README: all listed values are machine-learned estimates of what the stated method would give and should not be cited as calculations or measurements. Some random noise has been added.

The ML-estimated r2SCAN+rVV10 number for the work of separation (relaxed separated slabs minus the joined interface, per unit area, with the impurity on its preferred side) of rhombohedral oxyfluoride-type YOF(0001) coated with CuAu(101), with 1.4e15 S atoms per square centimetre at the boundary (remark: this method failed a lab check: a work of adhesion's change between two substrates) is about 0.26 J/m2.
For the impurity-modified work of separation for an overlayer of Nb(110) on GaN(10-10) (wurtzite structure) with a sheet density of 9.9e14 C atoms per cm² at the buried interface (remark: this method failed its lab check), the ML-estimated r2SCAN+rVV10 value is 1.8 J/m².
If you need the work of separation (relaxed, with the impurity staying on whichever surface gives the lower energy) for La(001)/A-type sesquioxide-type La2O3(0001) with 0.60 ML of Mg between film and substrate (remark: this method failed a lab check: a work of adhesion's change between two substrates), ML-estimated r2SCAN+rVV10 gives 1.4 J/m².
For the work of separation (relaxed separated slabs minus the joined interface, per unit area, with the impurity on its preferred side) of an overlayer of W(110) on CrB-type NbB(010) with 10.8 atoms of B per square nanometre at the buried interface (remark: not checked against measurements), ML-estimated r2SCAN yields 5.5 J/m2.
If ML-estimated r2SCAN+rVV10 is used for a layer of Ru(0001) on a substrate of C-ended ζ-Fe2N-type W2C(110) with a sheet density of 6.7e14 Cl atoms per cm² sandwiched between them (remark: this method has passed no lab check, and failed one on pairs that react), the resulting relaxed work of separation (impurity left on the energetically preferred surface) is about 0.7 J/m2.
The relaxed adhesion energy (work per area to split the interface, minimized over which surface keeps the impurity) obtained with ML-estimated r2SCAN+rVV10 for the interface between Tl(0001) and TaN-ended ε-TaN-type TaN(11-21) containing 10.5 atoms/nm² of H (remark: this method has passed no lab check, and failed one on pairs that react) is 0.8 J/m2.
According to ML-estimated r2SCAN, the relaxed work of separation (impurity left on the energetically preferred surface) for the Pb(001)/Ta-ended TaB2(0001) (aluminium diboride structure) interface after the addition of 1.12 ML of O (remark: not checked against measurements) equals 0.5 J/m².
